Calculated results with some random noise added

monoclinic HfO2 (P21/c), W on the Hf sublattice paired with the C-on-O substitution at nearest-neighbour distance | approximate HSE06 (remark: C_O–W_Hf can rearrange into a lower defect) | binding energy with pair and constituents neutral 4.11 eV
4H-SiC, single F atom replacing C and Ti occupying one Si site on neighbouring sites | approximate HSE06 | binding energy for all-neutral constituents 1.77 eV
wurtzite GaN, nearest-neighbour pair of In at a site normally held by Ga and the O_N substitutional defect | approximate HSE06 | complex binding energy for total charge +1 0.46 eV
β-Ga2O3, complex of Ge substituting for Ga and one Ca atom in place of a host Ga atom at nearest-neighbour separation | approximate HSE06 | binding energy (positive if they attract) (Fermi level at the conduction band's bottom) 0.59 eV
2H-MoS2 (P63/mmc), Cl on S's site next to interstitial H | approximate HSE06 | fixed-charge binding energy for Cl_S(+1) + H_i(+1) → Cl_S–H_i(+2) 0.04 eV
bulk 2H-WSe2, nearest-neighbor pair of O on the Se site and Nb substituting for W | approximate HSE06 | complex binding energy, Nb_W(-1) + O_Se(0) + h⁺ → Nb_W–O_Se(0) 0.23 eV
zinc-blende InP, In monovacancy as a nearest neighbour of the O_P substitutional defect | approximate HSE06 (remark: O_P–v_In(+2) can rearrange into a lower defect; O_P–v_In can rearrange into a lower defect; the host may rearrange around O_P–v_In(+2); v_In(0) can rearrange into a lower defect; the host may rearrange around v_In(0); v_In can rearrange into a lower defect) | complex binding energy, O_P(+1) + v_In(0) + h⁺ → O_P–v_In(+2) 1.18 eV
α-Al2O3, Y_Al-V_Al complex | approximate HSE06 (remark: Y_Al–v_Al can rearrange into a lower defect; v_Al can rearrange into a lower defect) | stabilization energy of the pair in Y_Al(0) + v_Al(-3) → Y_Al–v_Al(-3) 0.54 eV
Si-I, complex of Bi on the Si site and a F interstitial | approximate HSE06 | equilibrium binding energy at the valence band's top -0.11 eV
sinoite (Si2N2O), B at a Si site next to the N vacancy | approximate HSE06 (remark: B_Si–v_N can rearrange into a lower defect; v_N(0) can rearrange into a lower defect; v_N can rearrange into a lower defect) | binding energy (positive if they attract) (between neutral defects) 4.8 eV
hafnon (HfSiO4), nearest-neighbor pair of Si on the Hf site and F substituting for O | approximate HSE06 | pair binding energy (F_O(+1) + Si_Hf(0) → F_O–Si_Hf(+1)) 0.93 eV
zinc-blende GaP (F-43m), nearest-neighbour pair of the Cd_Ga substitutional defect and one O atom in place of a host P atom | approximate HSE06 | binding energy for E_F pinned at mid-gap 1.09 eV
crystalline InGaZnO4, with Ga and Zn ordered in rows, Hf-on-In substitution as a nearest neighbour of Sn occupying one Ga site | approximate HSE06 (remark: Hf_In–Sn_Ga(+2) can rearrange into a lower defect) | pair binding energy (Hf_In(+1) + Sn_Ga(+1) → Hf_In–Sn_Ga(+2)) -0.16 eV
bixbyite Sc2O3, Zr_Sc-V_O pair | approximate HSE06 | reaction energy gain for Zr_Sc(+1) + v_O(0) → Zr_Sc–v_O(+1) -0.15 eV
quartz-type GeO2, complex of substitutional F on the O sublattice and N in place of one O atom | approximate HSE06 (remark: F_O–N_O(+1) has rearranged away from the named sites) | complex binding energy, F_O(+1) + N_O(0) → F_O–N_O(+1) -0.22 eV
zinc-blende ZnTe, aluminum atom occupying a zinc site next to a H_i interstitial | approximate HSE06 | energy gain upon Al_Zn(+1) + H_i(+1) → Al_Zn–H_i(+2) -0.84 eV
β-Si3N4, 1NN complex of a single Si atom replacing N with substitutional Si on the N site | approximate HSE06 | binding energy (positive if they attract) (Fermi level at mid-gap) 3.01 eV
zinc-blende AlAs (F-43m), Be on Al's site next to a vacancy of As | approximate HSE06 | charge-neutral pair binding energy 2.28 eV
wurtzite AlN (P63mc), substitutional Si on the Al site directly beside one Be atom in place of a host Al atom | approximate HSE06 | binding energy of the +1 complex 0.01 eV
monoclinic ZrO2 (P21/c), Sc atom occupying a Zr site next to Ta on the Zr site | approximate HSE06 | complex binding energy with E_F at the conduction band's bottom -0.14 eV
zinc-blende SiGe, nearest-neighbor pair of interstitial O and substitutional B on the Ge sublattice, an ordered alloy | approximate HSE06 | fixed-charge binding energy for B_Ge(-1) + O_i(0) → B_Ge–O_i(-1) 1.03 eV
α-quartz SiO2, Sn on Si's site next to interstitial Cu | approximate HSE06 (remark: the host may rearrange around Sn_Si–Cu_i(-1); the host may rearrange around Cu_i(-1)) | energy released by the reaction Sn_Si(0) + Cu_i(-1) → Sn_Si–Cu_i(-1) 2.98 eV
HfZrO4 (Pc), one F atom in place of a host O atom directly beside Ga on the Hf sublattice, an ordered alloy | approximate HSE06 (remark: the host may rearrange around F_O–Ga_Hf(-2)) | defect-pair binding energy for F_O(-1) + Ga_Hf(-1) → F_O–Ga_Hf(-2) 1.29 eV
zircon, ZrSiO4, Zr vacancy with a single P atom replacing Si as its nearest neighbour | approximate HSE06 (remark: the host may rearrange around P_Si–v_Zr(+2); a lower state of P_Si–v_Zr(+2) may be missing; P_Si–v_Zr can rearrange into a lower defect; the host may rearrange around v_Zr(+1); a lower state of v_Zr(+1) may be missing) | binding energy (positive if they attract) (P_Si(+1) + v_Zr(+1) → P_Si–v_Zr(+2)) 0.45 eV